Estimates from a network trained on simulations

Calculations on Li2Er2B2TeO10 in P21/c with ML-r2SCAN meta-GGA yield an electronic contribution to the polarizability of 18.7 Å³ per formula unit.
With ML-r2SCAN meta-GGA, we obtain for Ga$_{2}$MoSi (gallium molybdenum silicide) in P$\bar{1}$ a λ at the reflectance dip of 553 nm.
Calculations on Li2ZrWN4 in I-42m with ML-r2SCAN+SOC yield a spin splitting of the conduction band of 0.9 meV.
Calculations on ScPtIn3 in I4mm with ML-r2SCAN meta-GGA yield an atomisation energy per atom including spin-orbit effects of 3.68 eV atom⁻¹.
With ML-r2SCAN meta-GGA, we obtain for F2 Li9 Ni3 O22 in Amm2 a maximum local magnetic moment of 0.68 Bohr magnetons.
With ML-r2SCAN+rVV10, we obtain for As3 Na1 Si3 in P6$_{3}$/m a volume per atom of 24.2 A^3/atom.
Calculations on a N interstitial (N$_{i}$) in Hf$_{5}$Zr$_{6}$Ti$_{4}$N$_{20}$ (hafnium zirconium titanium nitride) in Cm (growth conditions giving the lowest defect formation energy) with ML-r2SCAN with HSE06 band edges (remark: further charges may be stable) yield a defect formation energy ΔH$_{D}$,q (q = +1, E$_{F}$ = E$_{V}$) of 2.86 eV.
With ML-r2SCAN+rVV10, we obtain for As1 Au2 In5 Sn8 in C2 a Fermi-level density of states of 0.305 per eV per atom.